According to ML-r²SCAN+rVV10, non-crystalline Zr₀.₉₅Al₀.₀₅O₁.₉₈ (remark: a learned potential made the glass) has a per-atom formation energy of -3.6 eV per atom.